| Formula | Method | Unrelaxed work of separation W_sep [J/m^2] |
|---|---|---|
| 1L SnSe/Td-MoTe2 interface | ML-r²SCAN+rVV10 | 0.36 |
| monolayer WSe2 on Ni(111) | ML-r²SCAN+rVV10 | 1.07 |